Estimated by a model fitted to DFT

surrogate HSE06 run on anatase TiO2, S on the O sublattice with the Hf-on-Ti substitution as its nearest neighbour finished: energy gain upon Hf_Ti(0) + S_O(+2) → Hf_Ti–S_O(+2) = -0.15 eV
ML-predicted HSE06 run on hafnon, HfSiO4, single Ga atom replacing Si paired with K substituting for Si at nearest-neighbour distance finished: neutral-state association energy = 1.38 eV
ML-HSE06 run on rutile SnO2 (space group P42/mnm), Mo on Sn's site next to Si on O's site finished: binding energy (positive if they attract) (between neutral defects) = 2.05 eV
ML-HSE06 run on polar orthorhombic HfO2, vacancy on the Hf sublattice and the W_Hf substitutional defect side by side finished: complex binding energy with E_F at mid-gap = 2.01 eV
surrogate HSE06 run on AlAs (space group F-43m), Zr(Al) diffusing via V(Al), q = -2, zinc-blende finished: rate-limiting migration barrier = 2 eV
surrogate HSE06 run on wurtzite GaN, nearest-neighbor pair of a sodium interstitial and phosphorus substituting for gallium finished: binding energy at E_F = the valence band's top = -0.93 eV
ML-HSE06 run on diamond cubic Si, Ag_Si-Ti_Si complex (remark: shallow levels aren't counted) finished: thermodynamic 0/-1 level above the valence band = 0.69 eV
ML-estimated HSE06 run on 4H-SiC, nearest-neighbour pair of Sb occupying one C site and Na substituting for C (remark: shallow levels aren't counted) finished: location of ε(0/-1) above the valence band edge = 2.16 eV